Machine-learning estimates, not calculations

When a ZrW<sub>2</sub>(110)/LaTaO<sub>4</sub>(100) stack is calculated with ML-estimated r2SCAN+rVV10 (remark: this method failed a lab check: work of separation), the work of separation is 2.05 J/m².
When Cmmm Ta5B6(010) on R3m MoS2(0001) is calculated with ML-estimated r2SCAN+rVV10 (remark: this method failed a lab check: work of separation), the work of separation is 0.47 J/m².
When a ZrGe<sub>2</sub>(001)/Si<sub>3</sub>Ge(112) [diamond structure (110)] stack is calculated with ML-estimated r2SCAN+rVV10 (remark: this method failed a lab check: work of separation), the work of separation is 1.83 J/m².
When tetragonal Cu₂ZnGeS₄(001) on top of Ruddlesden-Popper Ca₃Ti₂O₇(110) is calculated with ML-estimated r2SCAN+rVV10, the work of separation is 0.85 J/m².
When a TiW(100) [bcc (100)]/Cu(110) stack is calculated with ML-estimated r2SCAN+rVV10, the work of separation is 3.8 J/m².
When a ZrRh<sub>3</sub>(100)/AlB<sub>2</sub>(10-12) stack is calculated with ML-estimated r2SCAN+rVV10, the work of separation is 4.84 J/m².
When a Ti(0001)/TiO<sub>2</sub>(101) (P4<sub>2</sub>/mnm) stack is calculated with ML-estimated r2SCAN+rVV10 (remark: this method failed a lab check: work of separation), the work of separation is 3.77 J/m².
When a Tb(10-10)/Ni<sub>2</sub>In<sub>3</sub>(10-10) stack is calculated with ML-estimated r2SCAN+rVV10, the work of separation is 3.02 J/m².
We ran ML-estimated r2SCAN+rVV10 on a Rh(110)/KSnAs(10-10) stack (remark: this method failed a lab check: work of separation) and found that its work of separation is 2.38 J/m².
When a CsF(100)/GaAs(100) stack is calculated with ML-estimated r2SCAN+rVV10, the work of separation is 0.37 J/m².
When K(110) on Sr2TiO4(001) (K2NiF4 structure) is calculated with ML-estimated r2SCAN+rVV10 (remark: this method failed a lab check: a work of adhesion's change between two substrates), the work of separation is 0.31 J/m².
We ran ML-estimated r2SCAN+rVV10 on Li(110) on top of anti-CdI2-type Ta<sub>2</sub>C(01−12) (remark: this method has passed no lab check, and failed one on pairs that react) and found that its work of separation is 2.26 J/m².
When a Ni<sub>3</sub>C(11-23)/Ca<sub>2</sub>ZnN<sub>2</sub>(001) stack is calculated with ML-estimated r2SCAN+rVV10 (remark: this method failed a lab check: work of separation), the work of separation is 2.32 J/m².
When a HfSi(001)/tetragonal GeO<sub>2</sub>(100) stack is calculated with ML-estimated r2SCAN+rVV10 (remark: this method failed a lab check: work of separation), the work of separation is 1.5 J/m².
We ran ML-estimated r2SCAN+rVV10 on P-6m2 TaN(11-20) on P63/mmc RhTe(10-11) and found that its work of separation is 2.76 J/m².
When an YCo<sub>5</sub>(10-10)/KI(100) stack is calculated with ML-estimated r2SCAN+rVV10 (remark: this method failed a lab check: work of separation), the work of separation is 0.7 J/m².
When a ZrPtGe(001)/BiOBr(001) stack is calculated with ML-estimated r2SCAN+rVV10 (remark: this method failed a lab check: work of separation), the work of separation is 0.56 J/m².
We ran ML-estimated r2SCAN+rVV10 on Sn(100) on Pd2Si(0001) (Fe2P structure) (remark: this method has passed no lab check, and failed one on pairs that react) and found that its work of separation is 2.01 J/m².
We ran ML-estimated r2SCAN+rVV10 on a TaB<sub>2</sub>(10-11)/MgBe<sub>2</sub>N<sub>2</sub>(0001) stack (remark: this method failed a lab check: work of separation) and found that its work of separation is 0.73 J/m².
When a Zn(0001)/bcc W(110) stack is calculated with ML-estimated r2SCAN+rVV10, the work of separation is 3.1 J/m².
When a GaSe(0001) (P6<sub>3</sub>/mmc)/ZnCN<sub>2</sub>(110) stack is calculated with ML-estimated r2SCAN+rVV10, the work of separation is 0.26 J/m².
When an As<sub>2</sub>SO<sub>6</sub>(001)/TiO<sub>2</sub>(100) (P4<sub>2</sub>/mnm) stack is calculated with ML-estimated r2SCAN+rVV10, the work of separation is 0.42 J/m².
We ran ML-estimated r2SCAN+rVV10 on Fm-3m Ir(100) on I4/m Nb4N5(100) and found that its work of separation is 3.81 J/m².
We ran ML-estimated r2SCAN+rVV10 on a ZrGe<sub>2</sub>(001)/ScS(100) stack and found that its work of separation is 1.46 J/m².
When a CoGa(110)/Cu<sub>3</sub>NbSe<sub>4</sub>(110) stack is calculated with ML-estimated r2SCAN+rVV10 (remark: this method failed a lab check: work of separation), the work of separation is 1.07 J/m².
We ran ML-estimated r2SCAN+rVV10 on a VRh<sub>3</sub>(100)/cubic La(100) stack and found that its work of separation is 3.84 J/m².
When P21/c Co2Al9(001) on P-3m1 SrMg2As2(10-11) is calculated with ML-estimated r2SCAN+rVV10 (remark: this method failed a lab check: work of separation), the work of separation is 1.23 J/m².
We ran ML-estimated r2SCAN+rVV10 on NiAl(110) on top of β-NaFeO2-type LiGaO<sub>2</sub>(010) (remark: this method failed a lab check: a work of adhesion's change between two substrates) and found that its work of separation is 1.56 J/m².
When an Y<sub>5</sub>Si<sub>3</sub>(10-10)/Cu(110) stack is calculated with ML-estimated r2SCAN+rVV10, the work of separation is 3.09 J/m².
We ran ML-estimated r2SCAN+rVV10 on a NiTe<sub>2</sub>(0001)/CuTe(001) stack and found that its work of separation is 0.37 J/m².
When a LaMg<sub>3</sub>(100)/LaCd(100) stack is calculated with ML-estimated r2SCAN+rVV10, the work of separation is 1.6 J/m².
We ran ML-estimated r2SCAN+rVV10 on a Pd<sub>3</sub>Te<sub>2</sub>(110)/LaSn<sub>3</sub>(100) stack and found that its work of separation is 1.89 J/m².